Rough figures, taken from calculations and perturbed at random

We ran approximate HSE on a carbon–nitrogen defect pair (C_O–N_O) in monoclinic HfO2 (P21/c) (remark: C_O–N_O(+7) may not be converged; the host may rearrange around C_O(+6); C_O(+6) may not be converged; the host may rearrange around N_O(+6); N_O(+6) may not be converged; a level of C_O–N_O may be missing) and found that its complex binding energy (> 0 is attractive) for Fermi level at the host's own trapped hole's level is -4.49 eV.